## Ru₅Zn₂P (Pbam, orthorhombic)
ML-r2SCAN results
plasma frequency ωp: 3.29 eV

## W₇Nb (P4/mmm, tetragonal)
ML-r2SCAN results
intraband plasma energy at the r2SCAN level: 6.38 eV